ML estimates for possibly hypothetical materials.

We ran ML-DFT-HSE06 on the (100) surface of C16H26Zn2N4O12 (space group P-1, No. 2) (from the bulk band edges) and found that its electron affinity χ is 2.17 eV. When the (0001) surface of Mg6ZrTi2TeSe14 (space group R-3m) (from the bulk band edges) is calculated with ML-DFT-r2SCAN, the electron affinity χ is 5.26 eV. We ran ML-r2SCAN+U on the (001) surface of Zr7VMo8O32 (space group C2, No. 5) (from the bulk band edges) and found that its electron affinity χ is 4.49 eV. When the (100) surface of ordered Mg0.75Hg0.25Te (space group P-43m, No. 215) (from the bulk band edges) is calculated with ML-DFT-HSE06, the electron affinity χ is 4.69 eV. We ran ML-DFT-r2SCAN on the (011) surface of BaMgZnP2 (space group Pnma, No. 62) (from the bulk band edges) and found that its electron affinity χ is 2.57 eV. When the (111) surface of SrAs2O6 (space group P4_2/mnm, No. 136) (from the bulk band edges) is calculated with ML-DFT-HSE06, the electron affinity χ is 5.29 eV. When the (102) surface of Mg3Pd5Ti3O19 (space group P-1, No. 2) (from the bulk band edges) is calculated with ML-r2SCAN+U, the electron affinity χ is 5.55 eV. When the (0001) surface of CaCd2As2 (space group P-3m1) (from the bulk band edges) is calculated with ML-DFT-r2SCAN, the electron affinity χ is 3.33 eV. When the (010) surface of ZnMo2O5 (space group C2/c) (from the bulk band edges) is calculated with ML-DFT-r2SCAN, the electron affinity χ is 4.55 eV. When the (0001) surface of MgCd2P2 (space group P3m1, No. 156) (from the bulk band edges) is calculated with ML-DFT-HSE06, the electron affinity χ is 3.09 eV. When the (10-11) surface of SrZn2N2 (space group P-3m1, No. 164) (from the bulk band edges) is calculated with ML-DFT-HSE06, the electron affinity χ is 1.66 eV. When the (110) surface of SiO2 (space group P2_1/c, No. 14) (from the bulk band edges) is calculated with ML-DFT-HSE06, the electron affinity χ is 2.46 eV. We ran ML-DFT-r2SCAN on the (210) surface of NaSrCaF5 (space group P212121) (from the bulk band edges) and found that its electron affinity χ is 0.62 eV. We ran ML-DFT-HSE06 on the (10-10) surface of LaZnBiCO6 (space group P-3, No. 147) (from the bulk band edges) and found that its electron affinity χ is 2.15 eV. We ran ML-DFT-HSE06 on the (10-12) surface of K4As2O7 (space group P6_3/mmc, No. 194) (from the bulk band edges) and found that its electron affinity χ is 0.89 eV. We ran ML-DFT-HSE06 on the (110) surface of Tl3VO4 (space group Fm-3c) (from the bulk band edges) and found that its electron affinity χ is 2.50 eV. When the (20-1) surface of TeBr2 (space group C2/m, No. 12) (from the bulk band edges) is calculated with ML-r2SCAN+rVV10, the electron affinity χ is 4.80 eV. We ran ML-DFT-HSE06 on the (0001) surface of MgPbO3 (space group R-3, No. 148) (from the bulk band edges) and found that its electron affinity χ is 4.82 eV. When the (110) surface of Pt(AsF6)2 (space group I41md) (from the bulk band edges) is calculated with ML-DFT-HSE06, the electron affinity χ is 6.15 eV. When the (001) surface of SrGeOS2 (space group P2_12_12_1, No. 19) (from the bulk band edges) is calculated with ML-DFT-r2SCAN, the electron affinity χ is 2.08 eV. When the (10-14) surface of Fe2(SO4)3 (space group R-3c) (from the bulk band edges) is calculated with ML-DFT-r2SCAN, the electron affinity χ is 6.37 eV. We ran ML-DFT-r2SCAN on the (100) surface of C12H13NO5 (space group P2_1, No. 4) (from the bulk band edges) and found that its electron affinity χ is 2.79 eV. When the (010) surface of LuO(OH) (space group P2_1/m, No. 11) (from the bulk band edges) is calculated with ML-DFT-HSE06, the electron affinity χ is 0.40 eV. We ran ML-r2SCAN+rVV10 on the (001) surface of SrMnSbF (space group P4/nmm, No. 129) (from the bulk band edges) and found that its electron affinity χ is 2.88 eV. We ran ML-DFT-r2SCAN on the (01-12) surface of Zn3WO6 (space group R-3, No. 148) (from the bulk band edges) and found that its electron affinity χ is 3.80 eV. When the (10-5) surface of YbMnF7 (space group P2_1, No. 4) (from the bulk band edges) is calculated with ML-r2SCAN+U, the electron affinity χ is 7.63 eV. We ran ML-DFT-HSE06 on the (20-23) surface of KNpO2(CO3) (space group P6_3/mmc, No. 194) (from the bulk band edges) and found that its electron affinity χ is 2.05 eV. We ran ML-DFT-r2SCAN on the (20-1) surface of In2Ta3F9 (space group C2/m) (from the bulk band edges) and found that its electron affinity χ is 2.83 eV. When the (11-3) surface of AgGeO(AsO4) (space group C2/c, No. 15) (from the bulk band edges) is calculated with ML-DFT-HSE06, the electron affinity χ is 5.20 eV. We ran ML-DFT-r2SCAN on the (001) surface of NaLaMgTeO6 (space group P21) (from the bulk band edges) and found that its electron affinity χ is 1.76 eV. When the (31-2) surface of MgSiO3 (space group C2/c) (from the bulk band edges) is calculated with ML-DFT-r2SCAN, the electron affinity χ is 2.26 eV. When the (100) surface of LaSc5N6 (space group C2/m) (from the bulk band edges) is calculated with ML-DFT-HSE06, the electron affinity χ is 2.67 eV.